Surrogate-model predictions for real and hypothetical materials (not calculations)

* crystalline HfMoC2/Al2O3 interface: ML-r2SCAN (remark: a learned potential made the glass; this method failed a lab check) effective work function (EWF) 3.92 eV
* ScV7Ni11O29 (I4122): ML-HSE06 estimated Eg 2.33 eV
* interface of PbZrO3 with SrxPb1−xHfO3 (x = 0.5), coherently strained to (001)-oriented BaZrO3: an ML model of a dielectric-dependent hybrid + spin-orbit coupling (remark: this method failed a lab check) valence-band edge of PbZrO3 above that of Sr0.5Pb0.5HfO3 0.10 eV
* orthorhombic Cu2RaO3 (Cmmm): ML-r2SCAN+U, with HSE06's ε∞ static dielectric constant 11.5
* orthorhombic NiCsF3 (Pnma), 300 K: ML-r2SCAN+U phonon thermal conductivity of the isotopically pure crystal 2.02 W/(m K)
* orthorhombic Th4Ba2H13(102) (Pmma): ML-r2SCAN E_surf 0.79 J m-2
* monoclinic ordered MgTe0.5Se0.5 (Cm), vanadium dopant on a tellurium site: ML-r2SCAN+rVV10 with HSE06 band edges (remark: further charges may be stable) acceptor level (0/-) above Ev 1.95 eV
* CdO(100) [Fm-3m]/AgAlO2(10-10) [P6_3/mmc] heterojunction: ML-r2SCAN+rVV10 with HSE06 band edges valence-band edge of CdO above that of AgAlO2 0.24 eV